ML-r²SCAN+U+rVV10 gives Br3Sc(01-15) surface in R-3 (from the bulk band edges) an ionization potential of 7.57 eV.

ML-HSE gives CDy2Mg2O7(101) surface in P-421m (from the bulk band edges) (remark: 4f levels left out) an ionization potential of 6.93 eV.

ML-r²SCAN gives AlGaNdO6Y(110) surface in P-1 (from the bulk band edges) (remark: 4f levels left out) an ionization potential of 6.73 eV.

ML-r²SCAN gives the (001) surface of ScPO4 in P-1 (from the bulk band edges) an ionization potential of 8.33 eV.